Estimated by a model fitted to DFT

tetragonal molybdenum monoboride (001) deposited on hexagonal potassium antimonide (10-11) by estimated r2SCAN+rVV10 (remark: this method failed a lab check: work of separation) → interface separation energy 0.88 J/m²
trigonal platinum diselenide (0001) deposited on half-Heusler ZrCoBi(100) by estimated r2SCAN+rVV10 (remark: this method failed a lab check: work of separation) → interface separation energy 1.28 J/m²
silicon carbide (100) [F-43m] deposited on cubic TiPtGe(110) by estimated r2SCAN+rVV10 → interface separation energy 4.39 J/m²
P-6m2 WC(10-10) on Fd-3m YRh2(111) by estimated r2SCAN+rVV10 → interface separation energy 3.94 J/m²